Values estimated by a neural network for possibly hypothetical materials (not calculations).

Within ML-DFT (r2SCAN), GaTeI in Pbca is found to have a m$_e$* of 0.70 m₀.

In4I3Cl in Cmmm was studied in ML-r2SCAN+rVV10, where its m$_e$* equals 0.29 m₀.